ML-r2SCAN and HSE06 predicts that Bi5CuS8 in C2, monoclinic has an electronic part of the relative permittivity (ε_el) of 11.8.
ML-DFT-r2SCAN gives Sr2VO3(AsO4) in Cm, monoclinic an electronic part of the relative permittivity (ε_el) of 3.02.